Predictions of a model fitted to DFT for possibly hypothetical materials

## Er2MgSe4 [Fd-3m]
ML-r²SCAN+rVV10 results
energy separation between the two highest valence bands: 0.000 eV

## KRbAs3 [Fmmm]
ML-r²SCAN+rVV10 results
energy separation between the two highest valence bands: 0.781 eV